* RhSi contact to In2AsP(110): ML-r2SCAN with HSE06 band edges (remark: this method failed a lab check) electron barrier -0.09 eV
* VGe2 on β-Ga2O3(001): ML-r2SCAN with HSE06 band edges (remark: this method failed a lab check) electron barrier 0.41 eV
* HfIr3 on Cd2SeTe(110): ML-r2SCAN with HSE06 band edges (remark: this method failed a lab check) electron barrier -0.20 eV
* Pt2Sn3 contact to 6H-SiC(0001): ML-r2SCAN with HSE06 band edges (remark: this method failed a lab check) electron barrier 1.35 eV
* Sc contact to CdTe(110): ML-r2SCAN with HSE06 band edges (remark: this method failed a lab check) electron barrier -0.17 eV
* Er5Si3 contact to Si(110), with segregated Sr: ML-r2SCAN with HSE06 band edges (remark: this method failed a lab check; 4f levels left out) electron barrier 0.39 eV
* RuSb on α-Ga2O3(0001): ML-r2SCAN with HSE06 band edges (remark: this method failed a lab check) electron barrier 2.04 eV
* Sc5Sn3 contact to c-BN(001): ML-r2SCAN with HSE06 band edges (remark: this method failed a lab check) electron barrier 3.10 eV
* VAu2 contact to GaN(10-10): ML-r2SCAN with HSE06 band edges (remark: this method failed a lab check) electron barrier 0.81 eV
* TiNi2Ga on 6H-SiC(0001): ML-r2SCAN with HSE06 band edges (remark: this method failed a lab check) electron barrier 0.80 eV
* ZrAs on Ga2AsSb(001): ML-r2SCAN with HSE06 band edges (remark: this method failed a lab check) electron barrier 0.15 eV
* YSi contact to diamond(001): ML-r2SCAN with HSE06 band edges (remark: this method failed a lab check) electron barrier 4.31 eV